# Machine-learning estimates (not first-principles results)

ML-DFT-r2SCAN gives NbGa3 deposited on ZnSe(001) an interface energy of 1.00 J/m². ML-DFT-r2SCAN gives Mo3Si deposited on AlN(0001) an interface energy of 2.63 J/m². ML-DFT-r2SCAN gives MoB on β-Ga2O3(001) an interface energy of 2.34 J/m². ML-DFT-r2SCAN predicts that ReSi on H-terminated diamond(001) has an interface energy of 2.30 J/m². ML-DFT-r2SCAN gives Ta5As4 deposited on Ge(111) an interface energy of 1.08 J/m². ML-DFT-r2SCAN gives Ba deposited on GaSb(110) an interface energy of -2.39 J/m². ML-DFT-r2SCAN predicts that PtSi on ZnTe(110) has an interface energy of 0.87 J/m². ML-DFT-r2SCAN predicts that Pt5Ga3 on c-BN(110) has an interface energy of 3.56 J/m². ML-DFT-r2SCAN gives NbGe2 on SiGe(001) an interface energy of 1.24 J/m². ML-DFT-r2SCAN predicts that Al deposited on H-terminated diamond(111) has an interface energy of 0.11 J/m². ML-DFT-r2SCAN predicts that TiAl on β-Ga2O3(010) has an interface energy of -2.10 J/m². ML-DFT-r2SCAN gives TiN deposited on 6H-SiC(000-1) an interface energy of 1.20 J/m².